# Neural-network predictions for real and hypothetical materials (not first-principles results)

Fe3Si/Si(110), with Ge segregated at the interface | ML-r²SCAN with HSE06 band edges (remark: this method failed a lab check) | n-type Schottky barrier height 0.41 eV